* orthorhombic AgLaSSe2Sr (space group Cmcm, no. 63), Hf_{La} center: ML-HSE (remark: further charges may be stable) E(+1/0) - E_VBM 2.04 eV
* tetragonal CdMgTe2 (space group P-4m2, no. 115), Pr_{Cd} center: ML-HSE (remark: further charges may be stable; 4f levels left out) E(+1/0) - E_VBM 2.29 eV
* Ruddlesden–Popper Ba3O7Sn2, V_{O} center: ML-DD-RSH-CAM (remark: further charges may be stable) E(+1/0) - E_VBM 3.85 eV
* Cu2GaAlO4 (space group P-3m1), Zn on Cu's site: ML-r2SCAN with HSE06 band edges (remark: further charges may be stable) E(+1/0) - E_VBM 2.35 eV
* rhombohedral BaC4Co3O12 (space group R3, no. 146), O_{i} center: ML-DD-RSH-CAM (remark: further charges may be stable) E(+1/0) - E_VBM 1.79 eV
* monoclinic O32WY15 (space group Cm, no. 8), H_{i} center: ML-HSE (remark: further charges may be stable) E(+1/0) - E_VBM 1.59 eV
* monoclinic O7Sr2V2 (space group C2/m, no. 12), H_{i} center: ML-r2SCAN with HSE06 band edges (remark: further charges may be stable) E(+1/0) - E_VBM 3.38 eV
* Ag3NbSe2S2 (space group Cmm2), Cl on S's site: ML-HSE (remark: further charges may be stable) E(+1/0) - E_VBM 1.17 eV
* triclinic S3Te (space group P-1, no. 2), C_{S} center: ML-HSE (remark: further charges may be stable) E(+1/0) - E_VBM 0.36 eV
* rhombohedral CdGaPS (space group R3m, no. 160), Si_{Ga} center: ML-HSE (remark: further charges may be stable) E(+1/0) - E_VBM 2.15 eV
* triclinic C10H13NO5Rh (space group P-1, no. 2), O_{i} center: ML-HSE (remark: further charges may be stable) E(+1/0) - E_VBM 0.40 eV
* rhombohedral P2Se6Ti (space group R3m, no. 160), Nb_{Ti} center: ML-r2SCAN+rVV10 with HSE06 band edges (remark: further charges may be stable) E(+1/0) - E_VBM 0.92 eV